{"compound": "cubic CaS(100) with a cubic KMgF3(110) overlayer", "method": "ML-r2SCAN+rVV10", "remark": "this method failed a lab check", "work of separation [J/m²]": 0.53}
{"compound": "cubic Cu3VS4(110) with a cubic TaN(100) overlayer", "method": "ML-r2SCAN+rVV10", "remark": "this method failed a lab check", "work of separation [J/m²]": 1.30}
{"compound": "rhombohedral RbTmS2(0001) with a trigonal InSiTe3(0001) overlayer", "method": "ML-r2SCAN+rVV10", "remark": "this method failed a lab check", "work of separation [J/m²]": 0.29}
{"compound": "hexagonal Ti(0001) with a trigonal TiSe2(0001) overlayer, lattice match 3", "method": "ML-r2SCAN+rVV10", "remark": "this method failed a lab check", "work of separation [J/m²]": 2.50}
{"compound": "hexagonal WSe2(0001) with a tetragonal TiAl(001) overlayer", "method": "ML-r2SCAN+rVV10", "remark": "this method failed a lab check", "work of separation [J/m²]": 1.65}
{"compound": "tetragonal CdZnTe2(112) [zincblende (110)] with a cubic YZn(110) overlayer", "method": "ML-r2SCAN+rVV10", "remark": "this method failed a lab check", "work of separation [J/m²]": 1.47}
{"compound": "cubic Rb2Te(110) with a rhombohedral Ni3C(01-12) overlayer", "method": "ML-r2SCAN+rVV10", "remark": "this method failed a lab check", "work of separation [J/m²]": 1.27}
{"compound": "cubic Nb3Pt(111) with a fcc Ag(111) overlayer", "method": "ML-r2SCAN+rVV10", "remark": "this method failed a lab check", "work of separation [J/m²]": 2.78}